Machine-learning estimates for materials that may not exist (not first-principles results):

Ru3Te4 (R-3m), (0001) surface; ML-RPBE; DFT-RPBE OH adsorption energy: 1.0 eV
(101̄2)-oriented FeB₂ surface (P6/mmm); an ML model of the study of adsorption in HSE06 (starting from r2SCAN+rVV10's structures); adsorption energy E_ads of S at the HSE06 level: -1.6 eV
(101̄0)-oriented Zn₂Cu₃Ni₃B surface (P6̄2m); an ML model of the study of adsorption in HSE06+D4 (starting from r2SCAN's structures); energy change on nitrogen adsorption using the HSE06 hybrid functional with Grimme's D4 dispersion: 0.2 eV
GdCo3N2 (P6/mmm), (30-31) surface; ML-r2SCAN meta-GGA; meta-GGA (r2SCAN) adsorption energy for *F: -2.0 eV
(111)-oriented Co₂₁Sc₂O₆ surface (Fm3̄m); ML-r2SCAN meta-GGA; meta-GGA (r2SCAN) adsorption energy for *Cl: -1.9 eV
(111)-oriented In₃Pd₂ surface (P4/m); ML-r2SCAN meta-GGA; meta-GGA (r2SCAN) adsorption energy for *H: 0.0 eV
(100)-oriented FeZrAs surface (I4/mmm); an ML model of the study of adsorption in HSE06 (starting from r2SCAN's structures); adsorption energy E_ads of H at the HSE06 level: -1.1 eV
(131)-oriented RhIrCo₂Zn₄ surface (Cmmm); ML-RPBE; E_ad of N using RPBE: -0.1 eV
(311)-oriented Sn₂Zr surface (Fddd); ML-RPBE; E_ad of H using RPBE: -0.2 eV
TiZr2Sb (I-4), (110) surface; an ML model of the study of adsorption in HSE06+D4 (starting from r2SCAN's structures); OH adsorption energy (HSE06+D4): -2.6 eV
(001)-oriented Fe₃Pb₄O₁₀ surface (I4/mmm); ML-r2SCAN meta-GGA; meta-GGA (r2SCAN) adsorption energy for *H: -1.3 eV
(0001)-oriented Fe₅MnGe₃ surface (P3̄1m); ML-RPBE; E_ad of O using RPBE: 0.3 eV